Q: What does ML-r2SCAN + spin-orbit coupling give for LaSc(BH4)6 in Fm-3, cubic?
A: The linear spin-splitting coefficient of the conduction band is 0.0000 eV Å.

Task: estimate the ML-r2SCAN + spin-orbit coupling result for Rb4ZrZn2F12 in R3, rhombohedral.
Answer: linear spin-splitting coefficient of the conduction band 0.0592 eV Å

Task: estimate the ML-r2SCAN + spin-orbit coupling result for AgGe3O4N in C2/c, monoclinic.
Answer: linear spin-splitting coefficient of the conduction band 0.0000 eV Å

Q: What does ML-r2SCAN + spin-orbit coupling give for KInSe2O8 in Pnma?
A: The linear spin-splitting coefficient of the conduction band is 0.0000 eV Å.